Surrogate-model predictions for materials that may not exist (not calculations)

formula; functional; remark; n-type SBH [eV]
CuSe2/ZnTe (110) Schottky junction; ML-r2SCAN with HSE06 band edges; this method failed a lab check; 1.51
Zr2Si/AlGaN2 (000-1) Schottky junction; ML-r2SCAN with HSE06 band edges; this method failed a lab check; 1.62
RuO2 on c-BN(110); ML-r2SCAN with HSE06 band edges; this method failed a lab check; 4.43
RhTe2 on Si(111), with segregated Be; ML-r2SCAN with HSE06 band edges; this method failed a lab check; 0.56